# Output of a DFT surrogate for known or invented materials

With ML-r2SCAN, we obtain for a-Fe51B21Zr17Mo11 (remark: a learned potential made the glass; the modulus is about 15% above a fully relaxed glass's) a tensile modulus of 146 GPa.
Calculations on the In0.8125Ga0.1875As0.6875P0.3125/ZnSe heterojunction, strained to InP (001) with ML-HSE06 + spin-orbit coupling (remark: this method failed a lab check) yield a ΔEc (ZnSe relative to In0.8125Ga0.1875As0.6875P0.3125) of 0.6 eV.
With ML-r2SCAN+U+rVV10, we obtain for Br4HgKNa (No. 11) a mh* of 1.6 mₑ.
Calculations on Ba7S4SeSn2Te6 (0 0 1) (No. 59) (from the bulk band edges) with ML-r2SCAN+rVV10 yield an ionization energy of 4.3 eV.
Calculations on Nb(110) deposited on YAlO3(001) (orthorhombic perovskite structure) with ML-r2SCAN+rVV10 with HSE06 band edges yield an electron barrier height of 2.8 eV.
With ML-r2SCAN+U, we obtain for Ni2GaO2(BO3) (Pbam) a conduction-band effective mass of 3 mₑ.
With ML-r2SCAN, we obtain for BSO4F (R3) a high-frequency dielectric constant of 2.2.
With ML-r2SCAN, we obtain for Cu4Dy2Mg2P9Sr2 (1 3 1) (No. 12) a γ_surf of 0.8 J m⁻².
With ML-r2SCAN, we obtain for the (001) surface of LuF3 (C2/m) an ionization energy of 9.1 eV.
With ML-r2SCAN+U, we obtain for NaCu2(SeO4)2(OH)·H2O (No. 8) a conduction-band effective mass of 12 mₑ.
Calculations on Au3In on InP(110) with ML-r2SCAN with HSE06 band edges (remark: this method failed a lab check) yield an electron barrier height of 0.5 eV.
Calculations on Bi(0001) deposited on Mo-terminated MoB2(0001) (rhombohedral MoB2 structure) with ML-r2SCAN+rVV10 (remark: this method failed a lab check) yield a work of interfacial separation per unit area of 1.8 J m⁻².